Surrogate-model predictions

With ML-estimated HSE06, we obtain for B substituting for Hf directly beside P at a site normally held by Hf in monoclinic HfO2 (remark: shallow levels aren't counted) a 0/-2 thermodynamic level (from VBM) of 4.21 eV.